A fitted model's guesses for real and hypothetical materials (not first-principles results)

With ML-r2SCAN+rVV10, we obtain for ordered MnI₀.₅Br₁.₅ (space group Cc, No. 9) an average electron effective mass of 2.2 m₀.

With ML-r2SCAN+rVV10, we obtain for Pd₃Sb₂S₈ (space group P3̄m1, No. 164) an average electron effective mass of 0.6 m₀.

Calculations on ScInF6 (space group Fm-3m) with ML-r2SCAN meta-GGA yield an average electron effective mass of 0.7 m₀.

Calculations on the lithium sodium fluoride Li₂NaF₆ (space group Pnnm, No. 58) with ML-r2SCAN meta-GGA yield an average electron effective mass of 14 m₀.

With ML-r2SCAN+rVV10, we obtain for (H₃O)Ag(HSeO₄)₂ (space group P2₁/c, No. 14) an average electron effective mass of 0.6 m₀.

With ML-r2SCAN meta-GGA, we obtain for SrTi₂Zn₃C₂O₁₂ (space group Cmc2₁, No. 36) an average electron effective mass of 7 m₀.

Calculations on HfTiAg4Ge2O10 (space group P21/c) with ML-r2SCAN meta-GGA yield an average electron effective mass of 0.5 m₀.

With ML-r2SCAN+rVV10, we obtain for Sb₂F₇ (space group P2₁/m, No. 11) an average electron effective mass of 1.5 m₀.

With ML-r2SCAN+rVV10, we obtain for the potassium bromide KBr₃ (space group Pnma, No. 62) an average electron effective mass of 5 m₀.

Calculations on NH₄La₁₁S₁₆(SH)₂ (space group C2/c, No. 15) with ML-r2SCAN+rVV10 yield an average electron effective mass of 1.7 m₀.

With ML-r2SCAN meta-GGA, we obtain for the sodium vanadium oxide Na₄V₂O₇ (space group C2/m, No. 12) an average electron effective mass of 9 m₀.

Calculations on GeO(SO4) (space group C2/c) with ML-r2SCAN meta-GGA yield an average electron effective mass of 0.6 m₀.

With ML-r2SCAN+rVV10, we obtain for C₁₁H₁₉NO₄ (space group P1, No. 1) an average electron effective mass of 8 m₀.

Calculations on the hafnium scandium tantalum oxide Hf₃Sc₃TaO₁₃ (space group Cmc2₁, No. 36) with ML-r2SCAN meta-GGA yield an average electron effective mass of 4 m₀.

With ML-r2SCAN meta-GGA, we obtain for PtF4 (space group P212121) an average electron effective mass of 6 m₀.

Calculations on the iron gallium hydride FeGa₁₂H₁₂ (space group P1̄, No. 2) with ML-r2SCAN+rVV10 yield an average electron effective mass of 0.7 m₀.

With ML-r2SCAN+rVV10, we obtain for Ag2ZnBr4 (space group I-42m) an average electron effective mass of 0.3 m₀.

Calculations on CaLi2SiF8 (space group P2/m) with ML-r2SCAN meta-GGA yield an average electron effective mass of 0.7 m₀.

Calculations on the calcium vanadium oxide Ca₅V₅O₁₄ (space group P1̄, No. 2) with ML-r2SCAN+U yield an average electron effective mass of 3 m₀.

With ML-r2SCAN+rVV10, we obtain for the potassium zinc scandium telluride KZnScTe₃ (space group Cmcm, No. 63) an average electron effective mass of 0.8 m₀.

With ML-r2SCAN+rVV10, we obtain for ordered Cs₀.₅Na₀.₅GaI₄ (space group R3̄, No. 148) an average electron effective mass of 1.0 m₀.

Calculations on the strontium zinc arsenide SrZn₅As₄ (space group P3̄m1, No. 164) with ML-r2SCAN meta-GGA yield an average electron effective mass of 0.22 m₀.

Calculations on the yttrium cobalt oxide YCoO₃ (space group Imma, No. 74) with ML-r2SCAN+U yield an average electron effective mass of 1.1 m₀.

With ML-r2SCAN+rVV10, we obtain for the yttrium scandium selenide YScSe₃ (space group R3c, No. 161) an average electron effective mass of 1.6 m₀.